Compound  Symmetry  System  Method  Remark  Result
PbMoO6  P-1, triclinic  -  ML-r2SCAN  -  predicted Eg 1.4 eV
bilayer PdC4N2H4Cl2  -  -  ML-r2SCAN+rVV10  this method failed a lab check  separation energy per unit area 0.30 J/m²
In0.75Ga0.25As0.3125P0.6875/Al0.75Ga0.25As0.0625P0.9375 interface on a (001) Zn0.125Cd0.875Se substrate  -  -  ML-HSE06 + spin-orbit coupling  this method failed a lab check  band offset CBM(Al0.75Ga0.25As0.0625P0.9375) − CBM(In0.75Ga0.25As0.3125P0.6875) 0.2 eV
monolayer SnO on NbC(100)  -  -  ML-r2SCAN+rVV10 with HSE06 band edges  this method failed a lab check  electron injection barrier 1.3 eV
Sn6SbPO8F6  R3, rhombohedral  -  ML-r2SCAN  -  me* 1.5 m_e
a-Si0.86Ca0.14O1.399N0.307  -  -  ML-r2SCAN+rVV10  a learned potential made the glass  energy of formation from the elements -2.6 eV/atom
Ba4LaBi3Sb3PPt8(011) surface  Cmcm, orthorhombic  -  ML-r2SCAN  -  electron work function 3.5 eV
Zn(0001) on Sr-ended SrSnO3(010) (orthorhombic perovskite structure)  -  -  ML-r2SCAN+rVV10 with HSE06 band edges  -  electron injection barrier 0.4 eV
TlGdSe2  P63/mmc, hexagonal  temperature: 300  ML-r2SCAN  -  directionally averaged lattice thermal conductivity κl at 300 K for a monoisotopic composition (Peierls–Boltzmann equation, r2SCAN) 1.3 W m⁻¹ K⁻¹
C3H4N3OCsSe3  P-1  -  ML-r2SCAN+rVV10  -  hole effective mass mp* 3.1 m_e
V(SO4)2  P21/m  (11-3) surface  ML-r2SCAN+U+rVV10  -  ionization potential (IP) 8.4 eV
LaNiCu4  Pmc21, orthorhombic  -  ML-r2SCAN  -  free-carrier plasma frequency 3.3 eV